# Neural-network predictions for real and hypothetical materials (not first-principles results)

compound, method, remark, result
a-La0.55Si0.45O1.725, ML-HSE06, a learned potential made the glass, estimated bandgap energy with band tails included 5.63 eV
"a-SiTaOxNy (Si:Ta = 74:26, O:N = 64:36)", ML-HSE06, a learned potential made the glass, estimated bandgap energy with band tails included 3.28 eV
"a-SiMgScOxNy (Si:Mg:Sc = 75:16:9, O:N = 70:30)", ML-HSE06, a learned potential made the glass, estimated bandgap energy with band tails included 4.36 eV
a-As0.61Te0.39, ML-r2SCAN+D3, a learned potential made the glass, estimated band gap excluding tail states 1.06 eV
amorphous Si65Ti35 oxynitride with 9% N, ML-r²SCAN, a learned potential made the glass, estimated bandgap energy with band tails included 2.56 eV
a-Ge0.2As0.12Te0.51Se0.17, ML-HSE06, a learned potential made the glass, estimated band gap excluding tail states 1.47 eV
"a-SiAlScOxNy (Si:Al:Sc = 63:32:5, O:N = 63:37)", ML-r²SCAN, a learned potential made the glass, estimated bandgap energy with band tails included 3.16 eV
a-(Ta2O5)0.307(SrO)0.497(SiO2)0.196, ML-HSE06, a learned potential made the glass, estimated bandgap energy with band tails included 5.01 eV
a-Mg0.66Al0.3Ti0.04O1.19, ML-HSE06, a learned potential made the glass, estimated bandgap energy with band tails included 4.59 eV
a-Al0.59Ta0.2Si0.14Ti0.07O1.805, ML-HSE06, a learned potential made the glass, estimated bandgap energy with band tails included 4.68 eV
a-As0.38Sb0.12Te0.5, ML-r2SCAN+D3, a learned potential made the glass, estimated band gap excluding tail states 1.00 eV
a-Ge0.18Sb0.28S0.54, ML-HSE06, a learned potential made the glass, estimated band gap excluding tail states 2.15 eV
amorphous Sb29Ge18Al18Te29Se6, ML-r2SCAN+D3, a learned potential made the glass, estimated band gap excluding tail states 1.23 eV
amorphous As42Ga14S20Te24, ML-r2SCAN+D3, a learned potential made the glass, estimated band gap excluding tail states 1.27 eV
a-Si0.08As0.12Te0.55Se0.25, ML-HSE06, a learned potential made the glass, estimated band gap excluding tail states 1.53 eV
"a-MgAlYOxNy (Mg:Al:Y = 40:32:28, O:N = 72:28)", ML-HSE06, a learned potential made the glass, estimated bandgap energy with band tails included 3.51 eV
a-Si0.84Ti0.1Mg0.06O1.94, ML-r²SCAN, a learned potential made the glass, estimated bandgap energy with band tails included 3.34 eV
amorphous Ga92Al8 oxynitride with 36% N, ML-r²SCAN, a learned potential made the glass, estimated bandgap energy with band tails included 2.37 eV
"a-SiTiYOxNy (Si:Ti:Y = 73:22:5, O:N = 94:6)", ML-r²SCAN, a learned potential made the glass, estimated bandgap energy with band tails included 2.77 eV
amorphous As53Se47, ML-HSE06, a learned potential made the glass, estimated band gap excluding tail states 2.05 eV
amorphous Al51Sb49 oxynitride with 27% N, ML-HSE06, a learned potential made the glass, estimated bandgap energy with band tails included 3.00 eV
"a-SrSiAlOxNy (Sr:Si:Al = 55:35:10, O:N = 63:37)", ML-r²SCAN, a learned potential made the glass, estimated bandgap energy with band tails included 2.43 eV
a-Mg0.54Si0.38Sc0.08O1.42, ML-HSE06, a learned potential made the glass, estimated bandgap energy with band tails included 5.37 eV
"a-SiTaTiOxNy (Si:Ta:Ti = 78:18:4, O:N = 61:39)", ML-HSE06, a learned potential made the glass, estimated bandgap energy with band tails included 3.18 eV
a-Al0.66Sc0.27Si0.07O1.535, ML-r²SCAN, a learned potential made the glass, estimated bandgap energy with band tails included 4.22 eV
a-Sb0.44S0.56, ML-HSE06, a learned potential made the glass, estimated band gap excluding tail states 2.17 eV
"a-SiAlOxNy (Si:Al = 69:31, O:N = 78:22)", ML-r²SCAN, a learned potential made the glass, estimated bandgap energy with band tails included 3.88 eV
a-Ga0.42Si0.08Se0.5, ML-HSE06, a learned potential made the glass, estimated band gap excluding tail states 2.47 eV
a-Al0.51Y0.25Si0.24O1.62, ML-r²SCAN, a learned potential made the glass, estimated bandgap energy with band tails included 4.44 eV
a-Ga0.19S0.81, ML-HSE06, a learned potential made the glass, estimated band gap excluding tail states 2.35 eV
amorphous Ge26Se52S22, ML-r2SCAN+D3, a learned potential made the glass, estimated band gap excluding tail states 1.93 eV
a-Al0.42Si0.25Ti0.21Mg0.12O1.67, ML-r²SCAN, a learned potential made the glass, estimated bandgap energy with band tails included 3.19 eV